Rough figures, taken from calculations and perturbed at random.

Modelling N on O's site next to a vacancy of O in rutile SnO2 (P42/mnm) with approximate r²SCAN, one finds that the lowest obtained energy ΔE_min at 4.76 Å defect spacing and charge +1, measured from the closest-pair configuration is about 1.1 eV.
Within approximate r²SCAN, the lowest obtained energy ΔE_min at 3.38 Å defect spacing and charge +2, measured from the closest-pair configuration for O on N's site next to P on Si's site in beta-Si3N4 (P63/m) comes to -0.77 eV.
The approximate r²SCAN number for the lowest obtained energy ΔE_min at 4.14 Å defect spacing and charge -2, measured from the closest-pair configuration of Mg on Al's site next to N on O's site in rhombohedral LaAlO3 (R-3c) is -0.3 eV.
Note on an In substitutional on Ga next to a Ga vacancy in GaN (remark: In_Ga–v_Ga can rearrange into a lower defect): lowest obtained energy ΔE_min at 4.5 Å defect spacing and charge -3, measured from the closest-pair configuration with approximate r²SCAN is about -0.17 eV.
Density functional theory with approximate r²SCAN puts the lowest obtained energy ΔE_min at 3.85 Å defect spacing and charge -2, measured from the closest-pair configuration for a Mg substitutional on Al next to a Mg substitutional on Al in corundum (Al2O3) at 0.12 eV.
Approximate r²SCAN | a Si substitutional on Ge next to a Si substitutional on Ge in rutile GeO2 (P42/mnm) | lowest obtained energy ΔE_min at 4.41 Å defect spacing and charge 0, measured from the closest-pair configuration | about -0.2 eV
Q: What is the approximate r²SCAN lowest obtained energy ΔE_min at 4.3 Å defect spacing and charge +1, measured from the closest-pair configuration for N on O's site next to a vacancy of O in monoclinic ZrO2 (P21/c)? A: about 0.3 eV.
What does approximate r²SCAN give for the lowest obtained energy ΔE_min at 4.36 Å defect spacing and charge 0, measured from the closest-pair configuration of N on O's site next to Nb on Hf's site in monoclinic HfO2 (P21/c)? about 0.48 eV.
With exchange and correlation described by approximate r²SCAN, the lowest obtained energy ΔE_min at 4.4 Å defect spacing and charge -2, measured from the closest-pair configuration for a Mg substitutional on Si next to a Si-on-C antisite defect in 4H-SiC (P63mc) is -0.30 eV.
